# Properties predicted by machine learning for materials that may not exist (not first-principles results)

a-Ge–Si–S (61 at.% Ge, 17 at.% Si and 22 at.% S) by ML-r2SCAN+rVV10 (remark: a learned potential made the glass) => material density 4.11 g/cm3
Fe–Zr–P amorphous alloy (88 at.% Fe, 6 at.% Zr and 6 at.% P) by ML-DFT-r2SCAN (remark: a learned potential made the glass) => material density 7.42 g/cm3
amorphous W60Ca28Fe12 oxide by ML-r2SCAN+rVV10 (remark: a learned potential made the glass) => material density 5.41 g/cm3
a-Ge–Sb–Se (54 at.% Ge, 22 at.% Sb and 24 at.% Se) by ML-r2SCAN+rVV10 (remark: a learned potential made the glass) => material density 5.30 g/cm3